Estimated by a model fitted to DFT

crystal; method; remark; result
film of P2₁/c ZrO₂(110) on Fm3̄m Rb₂S(111); ML-r2SCAN+rVV10; -; work per unit area to separate the interface into two free surfaces 0.63 J/m²
Zn(0001) bonded to MnP-structured PtSi(011); ML-r2SCAN+rVV10; this method has passed no lab check, and failed one on pairs that react; reversible work per unit area to separate the interface into two free surfaces 1.68 J/m²
film of P6̄2m Pd₂Ge(101̄0) on Pm3̄m MgAu(110); ML-r2SCAN+rVV10; -; work per unit area to separate the interface into two free surfaces 2.28 J/m²
Pnma Cr3C2(101) on Pnma Sr2Sn(101); ML-r2SCAN+rVV10; this method failed a lab check: work of separation; work per unit area to separate the interface into two free surfaces 2.15 J/m²